# Surrogate-model predictions for possibly hypothetical materials (not calculations)

- Sr7Mn4O15 (P21/c): ML-r2SCAN+U predicted band gap 2.44 eV